In addition, the ML-estimated lattice constant a of Tl(TeV)3 [P63/m] is 0.956 nm.
We study Sc2H6Se3S12 (#161), whose ML-estimated lattice constant a is 11.6 Å.